# Neural-network predictions for known or invented materials (not first-principles results)

Calculations on 59.5Al2O3·27.6BaO·12.9Ta2O5 glass with ML-r2SCAN with HSE06's shift (remark: a learned potential made the glass; this method failed a lab check) yield an estimated E_Tauc of 5.38 eV.
With ML-r2SCAN with HSE06's shift, we obtain for amorphous Cu61La25Al14 oxide (remark: a learned potential made the glass; this method failed a lab check) an estimated E_Tauc of 3.72 eV.
Calculations on amorphous Ti51Co49 oxide with ML-r2SCAN with HSE06's shift (remark: a learned potential made the glass; this method failed a lab check) yield an estimated E_Tauc of 3.84 eV.
Calculations on Si0.66Al0.34O0.785N0.696 glass with ML-r2SCAN with HSE06's shift (remark: a learned potential made the glass; this method failed a lab check) yield an estimated E_Tauc of 5.20 eV.
Calculations on amorphous Al78Sc19Ti3 oxide with ML-r2SCAN with HSE06's shift (remark: a learned potential made the glass; this method failed a lab check) yield an estimated E_Tauc of 4.74 eV.
Calculations on HfO1.286N0.476 glass with ML-r2SCAN with HSE06's shift (remark: a learned potential made the glass; this method failed a lab check) yield an estimated E_Tauc of 3.71 eV.
Calculations on amorphous Ge16Ga34Se22S28 with ML-r2SCAN with HSE06's shift (remark: a learned potential made the glass; this method failed a lab check) yield an estimated E_Tauc of 1.42 eV.
With ML-r2SCAN with HSE06's shift, we obtain for amorphous Al54Zr28Si18 oxide (remark: a learned potential made the glass; this method failed a lab check) an estimated E_Tauc of 5.57 eV.